# Output of a DFT surrogate for materials that may not exist (not simulated directly)

With ML-r²SCAN+D3, we obtain for amorphous Ge17Si8Te75 (remark: a learned potential made the glass) a formation energy of 0.07 eV/atom. With ML-r²SCAN+U and HSE06, we obtain for AgGeMg2F8 in Cmmm a static relative permittivity of 7.2. Calculations on interstitial H in CaSn2F6 in P-1 (in the growth that favours it most) with ML-r²SCAN+rVV10 with HSE06 band edges (remark: further charges may be stable) yield a formation energy for EF in the middle of the band gap of 1.55 eV. Calculations on Ga on Sb's site in Ag3SbSe2Te2 in C2 (in the growth that favours it most) with ML-r²SCAN+rVV10 with HSE06 band edges (remark: further charges may be stable) yield a formation energy for EF in the middle of the band gap of 0.84 eV. Calculations on an Y3Nb2C4(201) slab in C2/m with ML-r2SCAN meta-GGA yield an E_surf of 1.76 J m⁻². With ML-r2SCAN meta-GGA, we obtain for melt-quenched amorphous silicon gallium lanthanum oxide (Ga/(Si+Ga+La) = 0.31, La/(Si+Ga+La) = 0.15) (remark: a learned potential made the glass) a zero-frequency dielectric constant of 8.3. Calculations on Bi6MnSe10 in R-3m with ML-r²SCAN+rVV10 and PBEsol+U yield a static relative permittivity of 60.6. With ML-r²SCAN+rVV10, we obtain for CdAlCl4 in P21/m an electron band mass of 1.00 m0. Calculations on a Sr3Pt8Hg(0001) slab in R3m with ML-RPBE yield a *OH adsorption energy ΔE from RPBE of -0.53 eV. With ML-r²SCAN+rVV10, we obtain for the Au(110)/MoSSe monolayer (S side down) junction an energy per unit area to separate the interface into unrelaxed slabs of 0.83 J m⁻². With ML-r²SCAN with HSE06 band edges, we obtain for O-terminated diamond(111) covered by Pt (remark: this method failed a lab check) an n-type Schottky barrier of 3.37 eV. With ML-r²SCAN with HSE06 band edges, we obtain for AlN(000-1) covered by IrSi (remark: this method failed a lab check) an n-type Schottky barrier of 2.34 eV. Calculations on Mo3Co25In4 in Pm-3m with ML-r2SCAN meta-GGA yield an incompressibility of 177 GPa. Calculations on a Ba5ZnIn4O12(010) slab in Cmmm with ML-r2SCAN meta-GGA yield an ionisation energy of 4.44 eV. Calculations on SrU2S5 in P21/c with ML-GGA-PBEsol yield a modulus of rigidity of 34.7 GPa. Calculations on MgBe2S3 in Cmc21 with ML-r²SCANh yield a static relative permittivity of 7.1. With ML-PBEsol + SOC, we obtain for Gd3Au2 in P4/mbm a resistivity ρ at 300 K of 130 μΩ-cm. With ML-r²SCAN+rVV10, we obtain for Zr(0001) on top of InGaO3(0001) (remark: this method failed a lab check) a work of separation (WoS) of 4.36 J m⁻². Calculations on Ge3TeSe2 in P-1 with ML-rev-vdW-DF2 yield a formation enthalpy of -0.14 eV/atom. With ML-HSE06 hybrid DFT, we obtain for K2InNpO6 in Fm-3m a predicted band gap Eg of 2.83 eV. Calculations on Sr2Rh4SnGe3 in P-4m2 with ML-r2SCAN meta-GGA yield a modulus of rigidity of 39.6 GPa. Calculations on In(SeO4)(OH) in C2/c with ML-r2SCAN meta-GGA yield an electron band mass of 0.44 m0. With ML-r²SCAN+U, we obtain for Sr2YMn3O9 in Pnma an incompressibility of 178 GPa. Calculations on a Zn2TiSnN4(010) slab in Pmn21 with ML-r2SCAN meta-GGA yield an ionisation energy of 5.76 eV.